Output of a DFT surrogate:

Calculations on ZrZn$_4$Te$_5$ in Cm, no. 8 with ML-DFT-r2SCAN yield a K$_0$ of 47 GPa.